crystal & symmetry & functional & ΔH$_f$ (incl. SOC) [eV/atom] \\
\hline
La6PdPtNi2 & R3 & ML-r2SCAN & -0.49 \\